The tabulated ML-estimated heat of formation of AlN₂Na₃ is -0.62 eV/atom. The tabulated ML-estimated heat of formation of TiMg2 is 0.02 eV/atom. The tabulated ML-estimated heat of formation of Ca₄Ge₇HfO₂₀ is -2.49 eV/atom. The tabulated ML-estimated heat of formation of EuF₄Na is -3.81 eV/atom. The tabulated ML-estimated heat of formation of SbSe₄Zn₃ (space group I4̄2m, tetragonal) is -0.59 eV/atom. The tabulated ML-estimated heat of formation of K8ZrC6O15 is -2.00 eV/atom. The tabulated ML-estimated heat of formation of LuZn₃ (space group P4/mmm, tetragonal) is -0.32 eV/atom. The tabulated ML-estimated heat of formation of indium(III) chloride is -1.42 eV/atom.